Estimated by a model fitted to DFT

With estimated HSE06, we obtain for As on N's site next to Re on Al's site in wurtzite AlN in P63mc (remark: shallow levels aren't counted) a donor level (+/0) above E_v of 3.33 eV.
With surrogate HSE06, we obtain for the Sr_Zr–Ta_Zr pair in baddeleyite (zirconia) (remark: shallow levels aren't counted) a transition level (+/-) above E_v of 1.09 eV.
With ML-estimated HSE06, we obtain for Si on Hf's site next to interstitial vanadium (V, which isn't a vacancy) in HfO2 in Pca21 an E_b (isolated defects minus complex) for neutral defects of 1.26 eV.
Calculations on the Fe_Ga–Fᵢ pair in CuAu-I ordered InGaAs₂ in P-4m2, #115 (an ordered alloy) with ML-predicted HSE06 (remark: shallow levels aren't counted) yield an acceptor ionization energy (0/-) of 0.27 eV.